Machine-learning estimates, not calculations

* α-Al2O3, Ni substituting for Al paired with a S atom occupying an O site: ML-HSE06 (remark: shallow levels aren't counted) thermodynamic 0/-1 level above the valence band 2.72 eV
* monoclinic ZrO2, Sn occupying one Zr site paired with Ge on the Zr sublattice at nearest-neighbour distance: ML-estimated HSE06 (remark: shallow levels aren't counted) E(0/-2) − E_VBM 3.73 eV
* wurtzite ZnO (P63mc), Cl in place of one O atom next to a Be_i interstitial: estimated HSE06 (remark: shallow levels aren't counted) +3/+1 ionization level above the VBM 2.32 eV
* beta-Ga2O3 (C2/m), substitutional silicon on the gallium sublattice beside substitutional iron on the gallium sublattice: ML-estimated HSE06 (remark: shallow levels aren't counted) thermodynamic +1/0 level above the valence band 3.34 eV